Formula; Symmetry; Case; Theory; Remark; Result
β-AlGaO3/β-(InxGa1−x)2O3 (x = 0.125), (010) orientation, at the in-plane lattice constant of β-Al0.5Ga1.5O3; -; -; an ML model of a dielectric-dependent hybrid with spin–orbit coupling; this method failed a lab check; electron barrier from the first layer into the second -1.4 eV
ZrIr3/GaN (10-10) interface; -; -; ML-DFT-r2SCAN; -; interface energy 1.6 J/m²
rhombohedral NbMoC2; R-3m; (0001) face; ML-DFT-r2SCAN; -; surface energy 3.0 J/m2
HfB2 (11-20) (P6/mmm) on a ThOS (001) (P4/nmm) substrate; -; -; ML-r2SCAN+rVV10 with HSE06 band edges; this method failed a lab check; electron barrier -0.2 eV
K2LiAlH6; Fm-3m; -; ML-r2SCAN+rVV10; -; mean electron effective mass 0.4 m_e
W; Im-3m; dilute Fe solute; ML-DFT-r2SCAN; -; heat of solution from its element 1.0 eV
orthorhombic Os2Mg; Cmcm; (010) face; an ML model of the study of adsorption in HSE06 (starting from r2SCAN's structures); -; adsorption energy of NH3 by HSE06 -0.8 eV
ScGa2; Imma; -; ML-DFT-r2SCAN; -; phonon-limited resistivity at 300 K 26 μΩ cm
Br3OTe4; Pmm2; (110) surface; ML-r2SCAN+rVV10; -; surface energy 0.2 J/m2
orthorhombic RbNa2BO3; Pmmn; substitutional N impurity at the O site; ML-DFT-HSE06; further charges may be stable; transition level above valence band (0/-1) 3.2 eV
monoclinic ZnHg2F6; P21/c; -; ML-DFT-r2SCAN; -; bulk modulus 58 GPa
monoclinic Nb2NiAs2; C2/m; -; ML-DFT-r2SCAN; -; shear modulus 82 GPa